# Output of a DFT surrogate for possibly hypothetical materials (not simulated directly)

crystal & symmetry & case & method & ionisation energy [eV] \\
\hline
W3In3NbTa2O18 & P2/m, no. 10 & (001) slab & ML-r2SCAN meta-GGA & 5.94 \\